Machine-learning estimates for known or invented materials (not first-principles results):

Sc2PdSi3 (space group Fmmm), (012) surface; ML-DFT-r2SCAN; surface formation energy: 1.28 J/m^2
CsBaNbSe4 (space group P21/m), (100) surface; ML-r2SCAN+rVV10; surface formation energy: 0.25 J/m^2